{"compound": "Rb3ZrU2BiO11", "space_group": "P-1", "method": "ML-GW (G0W0 from r²SCAN)", "estimated lowest direct bandgap including spin-orbit interaction [eV]": 3.7}
{"compound": "trigonal YFrGeBr6", "space_group": "P312", "method": "ML-r²SCAN+rVV10", "estimated lowest direct bandgap including spin-orbit interaction [eV]": 3.7}
{"compound": "monoclinic SrPoO3", "space_group": "P21/m", "method": "ML-HSE06", "estimated lowest direct bandgap including spin-orbit interaction [eV]": 2.5}
{"compound": "monoclinic TiSr2O4", "space_group": "P21/m", "method": "ML-r²SCAN+rVV10", "estimated lowest direct bandgap including spin-orbit interaction [eV]": 4.7}
{"compound": "monoclinic Ta3BiSr2O11", "space_group": "P21", "method": "ML-r2SCAN", "estimated lowest direct bandgap including spin-orbit interaction [eV]": 3.3}
{"compound": "tetragonal Sn3NaLi3S8", "space_group": "I-4m2", "method": "ML-r²SCAN+rVV10", "estimated lowest direct bandgap including spin-orbit interaction [eV]": 1.6}
{"compound": "trigonal U2GdK3O9", "space_group": "P-3m1", "method": "ML-HSE06", "estimated lowest direct bandgap including spin-orbit interaction [eV]": 3.4}
{"compound": "monoclinic ThCu2K2Te4", "space_group": "C2/m", "method": "ML-HSE06", "estimated lowest direct bandgap including spin-orbit interaction [eV]": 0.9}
{"compound": "trigonal Mo3Te4Se2", "space_group": "P3m1", "method": "ML-HSE06", "estimated lowest direct bandgap including spin-orbit interaction [eV]": 0.5}
{"compound": "orthorhombic AgCs2AsTe4", "space_group": "Fddd", "method": "ML-HSE06", "estimated lowest direct bandgap including spin-orbit interaction [eV]": 0.8}
{"compound": "tetragonal SrBiO5As", "space_group": "P4/nmm", "method": "ML-r2SCAN", "estimated lowest direct bandgap including spin-orbit interaction [eV]": 3.2}
{"compound": "rhombohedral AuK3S2", "space_group": "R-3c", "method": "ML-r²SCAN+rVV10", "estimated lowest direct bandgap including spin-orbit interaction [eV]": 2.8}
{"compound": "rhombohedral MgPbSe2", "space_group": "R-3m", "method": "ML-r²SCAN+rVV10", "estimated lowest direct bandgap including spin-orbit interaction [eV]": 1.0}
{"compound": "triclinic PuCe4O10", "space_group": "P-1", "method": "ML-r2SCAN", "estimated lowest direct bandgap including spin-orbit interaction [eV]": 1.0}
{"compound": "monoclinic BiSmK2Te4", "space_group": "P2/m", "method": "ML-r²SCAN+rVV10", "remark": "4f levels left out", "estimated lowest direct bandgap including spin-orbit interaction [eV]": 1.2}
{"compound": "monoclinic C18H22Cl2N2O7", "space_group": "C2", "method": "ML-r²SCAN+rVV10", "estimated lowest direct bandgap including spin-orbit interaction [eV]": 3.6}
{"compound": "Y7Ta3Ga7CuSe7O15", "space_group": "P-1", "method": "ML-r2SCAN", "estimated lowest direct bandgap including spin-orbit interaction [eV]": 1.0}
{"compound": "triclinic N7H13Cl3OOs", "space_group": "P-1", "method": "ML-r²SCAN+rVV10", "estimated lowest direct bandgap including spin-orbit interaction [eV]": 1.3}
{"compound": "tetragonal AlLaO4", "space_group": "I41/a", "method": "ML-HSE06", "estimated lowest direct bandgap including spin-orbit interaction [eV]": 5.1}
{"compound": "tetragonal CaMgTe2", "space_group": "P4/mmm", "method": "ML-r²SCAN+rVV10", "estimated lowest direct bandgap including spin-orbit interaction [eV]": 1.2}
{"compound": "monoclinic CaYbCN2Br2", "space_group": "Cm", "method": "ML-HSE06", "estimated lowest direct bandgap including spin-orbit interaction [eV]": 2.4}
{"compound": "Rb2SiAc2S6", "space_group": "Pmna", "method": "ML-HSE06", "estimated lowest direct bandgap including spin-orbit interaction [eV]": 3.7}
{"compound": "triclinic H13C8SI2O", "space_group": "P-1", "method": "ML-HSE06", "estimated lowest direct bandgap including spin-orbit interaction [eV]": 2.5}
{"compound": "kesterite SnZnCuAgSe4", "method": "ML-HSE06", "estimated lowest direct bandgap including spin-orbit interaction [eV]": 0.6}
{"compound": "rhombohedral In3TlCs2F12", "space_group": "R-3m", "method": "ML-r2SCAN", "estimated lowest direct bandgap including spin-orbit interaction [eV]": 4.4}
{"compound": "trigonal BaGaKF6", "space_group": "P3", "method": "ML-r2SCAN", "estimated lowest direct bandgap including spin-orbit interaction [eV]": 7.3}
{"compound": "monoclinic SnBaTe2", "space_group": "P21/m", "method": "ML-r²SCAN+rVV10", "estimated lowest direct bandgap including spin-orbit interaction [eV]": 1.2}
{"compound": "orthorhombic Si5O4N4", "space_group": "Pca21", "method": "ML-r2SCAN", "estimated lowest direct bandgap including spin-orbit interaction [eV]": 5.6}
{"compound": "triclinic W2UCaSr2N8", "space_group": "P-1", "method": "ML-HSE06", "estimated lowest direct bandgap including spin-orbit interaction [eV]": 2.5}
{"compound": "cubic Bi3Al4As", "space_group": "P-43m", "method": "ML-r²SCAN+rVV10", "estimated lowest direct bandgap including spin-orbit interaction [eV]": 0.2}
{"compound": "cubic Na3CoN6O12", "space_group": "Fm-3", "method": "ML-HSE06", "estimated lowest direct bandgap including spin-orbit interaction [eV]": 4.4}
{"compound": "triclinic FeTlLiKF6", "space_group": "P-1", "method": "ML-r2SCAN", "estimated lowest direct bandgap including spin-orbit interaction [eV]": 2.4}